- a-YSiOx (Y:Si = 74:26): ML-r²SCAN+rVV10 (remark: a learned potential made the glass) formation energy relative to the pure elements -3.65 eV per atom
- Co–Zr–P amorphous alloy (68 at.% Co, 13 at.% Zr and 19 at.% P): ML-DFT-r2SCAN (remark: a learned potential made the glass) formation energy relative to the pure elements -0.29 eV per atom
- a-Ta-Si-Y-O-N (cation ratio Ta:Si:Y = 57:37:6, N/(N+O) = 0.62): ML-r²SCAN+rVV10 (remark: a learned potential made the glass) formation energy relative to the pure elements -1.87 eV per atom
- a-In-Zn-Sn-O (cation ratio In:Zn:Sn = 53:32:15): ML-r²SCAN+rVV10 (remark: a learned potential made the glass) formation energy relative to the pure elements -1.71 eV per atom
- amorphous Fe60La40 oxide: ML-r²SCAN+rVV10 (remark: a learned potential made the glass) formation energy relative to the pure elements -2.84 eV per atom
- a-HfZnOx (Hf:Zn = 62:38): ML-r²SCAN+rVV10 (remark: a learned potential made the glass) formation energy relative to the pure elements -3.09 eV per atom
- a-Bi–Ge–As (37 at.% Bi, 33 at.% Ge and 30 at.% As): ML-r²SCAN+rVV10 (remark: a learned potential made the glass) formation energy relative to the pure elements 0.08 eV per atom
- a-La-Bi-O (cation ratio La:Bi = 81:19): ML-r²SCAN+rVV10 (remark: a learned potential made the glass) formation energy relative to the pure elements -3.20 eV per atom
- amorphous Mo58Ti27Hf15: ML-DFT-r2SCAN (remark: a learned potential made the glass) formation energy relative to the pure elements 0.16 eV per atom
- a-LaNbOx (La:Nb = 69:31): ML-r²SCAN+rVV10 (remark: a learned potential made the glass) formation energy relative to the pure elements -3.51 eV per atom
- a-Ti–Hf–C (15 at.% Ti, 13 at.% Hf and 72 at.% C, mass density 2.236 g cm⁻³): ML-r²SCAN+rVV10 (remark: a learned potential made the glass) formation energy relative to the pure elements -0.03 eV per atom
- a-Ge–Si–Te (14 at.% Ge, 61 at.% Si and 25 at.% Te): ML-r²SCAN+rVV10 (remark: a learned potential made the glass) formation energy relative to the pure elements 0.14 eV per atom
- a-SnInAlGaOx (Sn:In:Al:Ga = 41:24:21:14): ML-r²SCAN+rVV10 (remark: a learned potential made the glass) formation energy relative to the pure elements -2.07 eV per atom
- amorphous zinc gallium oxide (Ga/(Zn+Ga) = 0.12): ML-r²SCAN+rVV10 (remark: a learned potential made the glass) formation energy relative to the pure elements -1.60 eV per atom
- amorphous Fe80B16N4: ML-DFT-r2SCAN (remark: a learned potential made the glass) formation energy relative to the pure elements 0.04 eV per atom
- amorphous Ge86N14 at 2.411 g/cm³: ML-r²SCAN+rVV10 (remark: a learned potential made the glass) formation energy relative to the pure elements 0.26 eV per atom
- amorphous Mn33Co53B14: ML-DFT-r2SCAN (remark: a learned potential made the glass) formation energy relative to the pure elements 0.01 eV per atom
- amorphous Sb15Si12Se73: ML-r²SCAN+rVV10 (remark: a learned potential made the glass) formation energy relative to the pure elements -0.18 eV per atom
- amorphous Y85Al15 oxynitride with 26% N: ML-r²SCAN+rVV10 (remark: a learned potential made the glass) formation energy relative to the pure elements -3.14 eV per atom
- a-Bi–As–Sb–S (7 at.% Bi, 14 at.% As, 37 at.% Sb and 42 at.% S): ML-r²SCAN+rVV10 (remark: a learned potential made the glass) formation energy relative to the pure elements -0.10 eV per atom
- amorphous Si58Zr42 oxide: ML-r²SCAN+rVV10 (remark: a learned potential made the glass) formation energy relative to the pure elements -3.22 eV per atom
- amorphous La58Zr26Ti16 oxide: ML-r²SCAN+rVV10 (remark: a learned potential made the glass) formation energy relative to the pure elements -3.70 eV per atom
- a-In–Sb–S (11 at.% In, 8 at.% Sb and 81 at.% S): ML-r²SCAN+rVV10 (remark: a learned potential made the glass) formation energy relative to the pure elements -0.11 eV per atom
- a-AlSiBOx (Al:Si:B = 64:22:14): ML-r²SCAN+rVV10 (remark: a learned potential made the glass) formation energy relative to the pure elements -3.04 eV per atom